Within ML-r2SCAN, MgZnCu6Te4Se4 in C2 is found to have a predicted band gap Eg of 0.00 eV.

Within ML-r²SCAN+rVV10, Ga4Cu6Sn3Bi2O24 in P-1 is found to have an elastic shear modulus of 89 GPa.